* Al2Cu6Pm3 [P4/mmm, no. 123]: ML-r2SCAN room-temperature resistivity 50 μΩ·cm
* ZnTiScHf4O [P1, no. 1]: ML-r2SCAN room-temperature resistivity 115 μΩ·cm